Approximate values from a learned model

ZrSi (010) (Cmcm)/GeO₂ (101̄1) (P3₁21)
functional: ML-r2SCAN+rVV10
remark: this method failed a lab check
work of separation: 1.92 J/m²

amorphous Si₀.₄₉B₀.₄₁Ba₀.₁O₁.₂₅N₀.₂₉
functional: ML-r2SCAN with HSE06's shift
remark: a learned potential made the glass; this method failed a lab check
predicted Tauc gap: 5.60 eV

C₆H₄TeN₂O₁₀ (C2/c)
functional: ML-r2SCAN+U+rVV10
formation energy: -0.60 eV/atom

LiVAsO₄F (P1̄), 300 K
functional: ML-r2SCAN+U
isotopically pure lattice thermal conductivity: 3.6 W/(m K)

BaUO2(GeO3)2 (P-1)
functional: ML-r²SCAN
shear modulus: 26.0 GPa

SrSnO₃–KₓNa₁₋ₓNbO₃ (x = 0.5) heterointerface, (001) orientation, at the in-plane lattice constant of K₀.₅Ag₀.₅Ta₀.₇₅Sb₀.₂₅O₃
functional: an ML model of a dielectric-dependent hybrid + spin-orbit coupling
remark: this method failed a lab check
hole barrier from the first layer into the second: -0.71 eV

ZnRe2O8 (P-3m1), temperature: 300
functional: ML-r²SCAN
mean lattice thermal conductivity with one isotope of each element at 300 K by the Boltzmann equation in r2SCAN: 1.61 W/(m K)

TiSc on amorphous HfO2
functional: ML-r²SCAN
remark: a learned potential made the glass; this method failed a lab check
effective work function: 3.38 eV

C11H8Br3HgN3O (C2/m)
functional: ML-r2SCAN+rVV10
predicted band gap: 2.32 eV

Lu₃Ga/Al₂O₃
functional: ML-r²SCAN
remark: a learned potential made the glass
unrelaxed work of separation: 3.81 J/m²

IrCo₃Fe (C2/m)
functional: ML-r²SCAN
plasma frequency: 5.19 eV

olivine Mn₂GeS₄
functional: ML-r²SCAN
formation energy: -0.82 eV/atom

Ba0.5Sr0.5TiO3/BiInO3 on SrTiO3(001)
functional: an ML model of a dielectric-dependent hybrid + spin-orbit coupling
remark: this method failed a lab check
hole barrier from the first layer into the second: -0.61 eV

P6222 NbGe2(0001) on Fm-3m HfO2(111)
functional: ML-r2SCAN+rVV10 with HSE06 band edges
remark: this method failed a lab check
electron barrier: 1.78 eV

In₀.₈₁₂₅Ga₀.₁₈₇₅As₀.₉₃₇₅Sb₀.₀₆₂₅–GaAs₁₋ₓSbₓ (x = 0.5) heterointerface, (001) orientation, at the in-plane lattice constant of InP
functional: ML-HSE06 + spin-orbit coupling
remark: this method failed a lab check
hole barrier from the first layer into the second: -0.19 eV

Ga3Zn4Al2 (R3m)
functional: ML-r²SCAN
plasma frequency: 9.27 eV

Zn₅SeS₄ (P2), S_Se
functional: ML-DD-RSH-CAM
remark: further charges may be stable
transition level above valence band (+1/0): 0.12 eV

interface between Be₅Au and AlN (0001)
functional: ML-r²SCAN
interface energy: 1.36 J/m²

amorphous Sb₅B₂₃Te₇₂ (at.%)
functional: ML-r2SCAN with HSE06's shift
remark: a learned potential made the glass; this method failed a lab check
predicted Tauc gap: 0.88 eV

V₂Ti₃Cr₃Li₄O₁₆ (Cm)
functional: ML-r²SCAN
formation energy: -2.74 eV/atom

P6/mmm YSi2(10-11) on Fm-3m Li3Sb(100)
functional: ML-r2SCAN+rVV10
remark: this method failed a lab check
work of separation: 0.92 J/m²

CdGaAlGeP4 (I-4)
functional: ML-r²SCAN
predicted band gap: 1.64 eV

LaHBrF (R3̄m), H vacancy diffusion, ion charge: 2, path: the easiest
functional: ML-HSE06 on a learned potential's paths
migration barrier: 0.76 eV

AgTmCdTe3 (Cmcm), (010) surface, from the bulk band edges
functional: ML-HSE06
remark: 4f levels left out
ionization energy: 5.15 eV